Machine-learning estimates, not calculations

Compound & Symmetry & System & Theory & Result \\
\hline
polar orthorhombic HfO2 & - & N_O-V_O pair with charge -1 & ML-predicted HSE06 & hopping barrier for long-range diffusion 2.71 eV \\
TiO2 & P42/mnm & interstitial Ta diffusion, rutile, charge +5 & ML-predicted r2SCAN & activation energy for migration 1.36 eV \\